Surrogate-model predictions

{"compound": "Ti(0001) on ZrN(110) (rock salt structure)", "method": "surrogate r2SCAN+rVV10", "remark": "this method has passed no lab check, and failed one on pairs that react", "interfacial work of separation [J/m^2]": 4.24}